{"compound": "(31-1)-oriented monoclinic GaNa2S3 surface", "space_group": "Cc", "method": "ML-DFT-r2SCAN", "energy of adsorption of CO (r²SCAN meta-GGA) [eV]": -0.42}
{"compound": "(001)-oriented tetragonal Pd4ScBaP4 surface", "space_group": "P4/mmm", "method": "ML-RPBE", "hydrogen adsorption energy calculated with the RPBE functional [eV]": 0.13}
{"compound": "(101)-oriented orthorhombic Cu3Sr2Si5 surface", "space_group": "Ibam", "method": "ML-RPBE", "sulfur adsorption energy calculated with the RPBE functional [eV]": -1.47}
{"compound": "(210)-oriented tetragonal In3Sc2Sr surface", "space_group": "P4/mmm", "method": "an ML model of the study of adsorption in HSE06+D4 (starting from r²SCAN's structures)", "adsorption energy of hydrogen from HSE06 with the D4 dispersion correction [eV]": -0.84}
{"compound": "(001)-oriented orthorhombic Cr3P2 surface", "space_group": "Pnma", "method": "an ML model of the study of adsorption in HSE06 (starting from r²SCAN's structures)", "ΔE_ads(OH) at the HSE06 level [eV]": -1.07}
{"compound": "(001)-oriented orthorhombic Al2Cu3Ba surface", "space_group": "Cmmm", "method": "ML-RPBE", "hydrogen adsorption energy calculated with the RPBE functional [eV]": -0.42}
{"compound": "(100)-oriented tetragonal Sn2In2Pd surface", "space_group": "I4_1/amd", "method": "ML-DFT-r2SCAN", "DFT-r2SCAN adsorption energy of atomic sulfur [eV]": -0.57}
{"compound": "(001)-oriented tetragonal SnZn2S4 surface", "space_group": "I-42m", "method": "ML-DFT-r2SCAN", "DFT-r2SCAN adsorption energy of atomic hydrogen [eV]": 0.87}
{"compound": "(112)-oriented monoclinic InW5Ta3S surface", "space_group": "Cm", "method": "an ML model of the study of adsorption in HSE06+D4 (starting from r²SCAN's structures)", "adsorption energy of hydrogen from HSE06 with the D4 dispersion correction [eV]": -1.18}
{"compound": "(310)-oriented tetragonal TlSc5Se4 surface", "space_group": "I4/m", "method": "ML-RPBE", "hydrogen adsorption energy calculated with the RPBE functional [eV]": 0.06}
{"compound": "(001)-oriented monoclinic Cu2LuDyO4 surface", "space_group": "P2/m", "method": "an ML model of the study of adsorption in HSE06 (starting from r²SCAN's structures)", "Ead of H using HSE06 [eV]": 0.51}
{"compound": "(100)-oriented cubic SnGe surface", "space_group": "F-43m", "method": "ML-RPBE", "*CO adsorption energy ΔE from RPBE [eV]": -0.34}
{"compound": "(10-12)-oriented trigonal LuLi3P2 surface", "space_group": "P-3m1", "method": "an ML model of the study of adsorption in HSE06 (starting from r²SCAN+rVV10's structures)", "Ead of O using HSE06 [eV]": 0.09}
{"compound": "(12-30)-oriented hexagonal Al15Ga24Si2Ni36Ge3 surface", "space_group": "P-6", "method": "ML-DFT-r2SCAN", "energy of adsorption of COOH (r²SCAN meta-GGA) [eV]": -1.53}
{"compound": "(100)-oriented tetragonal Zn4PdIr3 surface", "space_group": "I4/mmm", "method": "ML-RPBE", "hydrogen adsorption energy calculated with the RPBE functional [eV]": -0.54}
{"compound": "(210)-oriented cubic AgCu4Tm surface", "space_group": "F-43m", "method": "ML-RPBE", "oxygen adsorption energy calculated with the RPBE functional [eV]": -1.41}
{"compound": "(113)-oriented high-temperature Ru2Ge3 surface", "method": "ML-RPBE", "hydrogen adsorption energy calculated with the RPBE functional [eV]": -0.31}
{"compound": "(010)-oriented monoclinic C16H10O5 surface", "space_group": "Pc", "method": "an ML model of the study of adsorption in HSE06 (starting from r²SCAN's structures)", "ΔE_ads(OH) at the HSE06 level [eV]": 1.37}
{"compound": "(114)-oriented orthorhombic Pd3CuMgLa surface", "space_group": "Immm", "method": "ML-RPBE", "*H2O adsorption energy ΔE from RPBE [eV]": -0.53}
{"compound": "(010)-oriented orthorhombic Pt5Ni surface", "space_group": "Cmmm", "method": "an ML model of the study of adsorption in HSE06 (starting from r²SCAN's structures)", "ΔE_ads(CO) at the HSE06 level [eV]": -1.76}
{"compound": "(10-10)-oriented hexagonal Nb3O4 surface", "space_group": "P6_3/m", "method": "ML-RPBE", "chlorine adsorption energy calculated with the RPBE functional [eV]": -2.46}
{"compound": "(211)-oriented tetragonal Ni4HfGe2 surface", "space_group": "P4_2/mnm", "method": "an ML model of the study of adsorption in HSE06 (starting from r²SCAN's structures)", "Ead of H using HSE06 [eV]": -0.87}
{"compound": "(001)-oriented tetragonal TiZrO surface", "space_group": "P4/nmm", "method": "an ML model of the study of adsorption in HSE06 (starting from r²SCAN+rVV10's structures)", "Ead of O using HSE06 [eV]": -0.08}
{"compound": "(11-22)-oriented hexagonal Ni3Ta2Ge surface", "space_group": "P6_3/mmc", "method": "an ML model of the study of adsorption in HSE06 (starting from r²SCAN's structures)", "Ead of N using HSE06 [eV]": -2.09}